A fitted model's guesses for real and hypothetical materials (not calculations).

| Crystal | Symmetry | Method | Debye-averaged speed of sound [km/s] |
|---|---|---|---|
| Sr2Pt4Al3 | Cmce | ML-DFT (r2SCAN) | 2.1 |
| Cr5Se6Te2 | C2/m, No. 12 | ML-DFT (r2SCAN) | 2.6 |
| Sc4Si2Sn5 | P2/m, No. 10 | ML-DFT (r2SCAN) | 3.0 |
| InZr2S4 | P2/m | ML-r²SCAN+rVV10 | 2.6 |
| TiCo2Ga | P4/mmm | ML-DFT (r2SCAN) | 4.0 |
| ThS5 | Cmcm | ML-r²SCAN+rVV10 | 1.8 |
| MgRhAu2 | P4/mmm | ML-DFT (r2SCAN) | 2.3 |
| AlCsSe3 | P21/c, No. 14 | ML-r²SCAN+rVV10 | 1.5 |